{"compound": "melt-quenched amorphous Sn₀.₆₈N₀.₃₂", "method": "ML-r²SCAN", "remark": "a learned potential made the glass", "formation energy relative to the pure elements [eV per atom]": 0.16}
{"compound": "a-Si16.8Al14.7La5.1O63.4", "method": "ML-r²SCAN", "remark": "a learned potential made the glass", "estimated energy gap including band tails [eV]": 4.29}
{"compound": "Zr₁₂O₂₃", "space_group": "P1", "system": "neutral V(Zr) center, Zr-rich", "method": "ML-r²SCAN", "energy of formation [eV]": 2.72}
{"compound": "Sr₂Pd₄CuSn₃", "space_group": "P4̄m2", "method": "ML-r²SCAN", "estimated band gap [eV]": 0.00}
{"compound": "film of Sn(100) on LaAlO₃(101̄0) (rhombohedral perovskite type)", "method": "ML-r²SCAN+rVV10", "remark": "this method failed a lab check", "work of interfacial separation per unit area [J m⁻²]": 0.67}
{"compound": "(101) Al₂GeTe surface", "space_group": "I4̄2d", "system": "from the bulk band edges", "method": "ML-r²SCAN+rVV10", "ionisation energy [eV]": 4.95}
{"compound": "Ag₂CdSiSe₄", "space_group": "I4̄", "system": "V(Si) center", "method": "ML-HSE06", "remark": "further charges may be stable", "(0/−) charge transition level above the VBM [eV]": 1.25}
{"compound": "AgZrS₂", "space_group": "R3̄m", "method": "ML-r²SCAN", "rigidity modulus [GPa]": 18.1}
{"compound": "junction between β-Ga₀.₅Al₁.₅O₃ and β-In₀.₅Al₁.₅O₃, pseudomorphic on β-Ga₂O₃(010)", "method": "an ML model of a dielectric-dependent hybrid+SOC", "remark": "this method failed a lab check", "CBM of the second layer relative to the first layer [eV]": -0.66}
{"compound": "Bi₂(TeO₄)₃", "space_group": "I4̄2m", "method": "ML-r²SCAN", "effective mass of holes [mₑ]": 2.41}
{"compound": "CaPtCAl₂", "space_group": "I4mm", "method": "ML-r²SCAN", "estimated band gap [eV]": 0.00}
{"compound": "junction between Zn₀.₈₇₅Cd₀.₀₆₂₅Mg₀.₀₆₂₅Se and AlP, pseudomorphic on GaP(001)", "method": "ML-HSE06+SOC", "remark": "this method failed a lab check", "CBM of the second layer relative to the first layer [eV]": -0.31}
{"compound": "HfTiIr₂Rh₄", "space_group": "R3m", "method": "ML-PBEsol", "rigidity modulus [GPa]": 134}
{"compound": "junction between Ga₀.₅In₀.₅As and InAs, pseudomorphic on In₀.₈₇₅Al₀.₁₂₅P(001)", "method": "ML-HSE06+SOC", "remark": "this method failed a lab check", "CBM of the second layer relative to the first layer [eV]": -0.20}
{"compound": "Re(0001) on SrO(001) (rock salt structure)", "method": "ML-r²SCAN+rVV10", "remark": "this method failed a lab check", "work of interfacial separation per unit area [J m⁻²]": 1.00}
{"compound": "Sr₂NiCu₃P₄", "space_group": "P4̄m2", "method": "ML-r²SCAN", "rigidity modulus [GPa]": 48.8}
{"compound": "InRuO3", "space_group": "P63", "method": "ML-r²SCAN, from the Fermi surface", "⟨ω_p⟩ [eV]": 0.89}
{"compound": "ZrGeSe₃S", "space_group": "Cmc2₁", "method": "ML-r²SCAN+rVV10", "K_0 [GPa]": 32.3}
{"compound": "amorphous Hf82Li18 oxide", "method": "ML-r²SCAN", "remark": "a learned potential made the glass", "ε_s": 18.2}
{"compound": "KCdSnBr₅", "space_group": "P2₁/m", "method": "ML-HSE06", "estimated band gap [eV]": 3.59}
{"compound": "CoGe", "space_group": "Cmcm", "system": "Ge_Co + Co_Ge antisite pair, charge: 0", "method": "ML-r²SCAN", "swap energy ΔE_swap for two nearby atoms [eV]": 2.86}
{"compound": "Ba₆Hf₅S₁₆", "space_group": "I4/mmm", "method": "ML-r²SCAN+rVV10", "remark": "without LO-TO splitting", "highest Γ-point phonon frequency [cm^-1]": 430}
{"compound": "Ca₄Ta₂O", "space_group": "I4/mmm", "method": "ML-HSE06", "formation enthalpy [eV per atom]": -0.62}
{"compound": "Ag₃HgAu₄O₁₂", "space_group": "I4/mmm", "system": "neutral V(O) center, O-rich", "method": "ML-r²SCAN", "energy of formation [eV]": 0.45}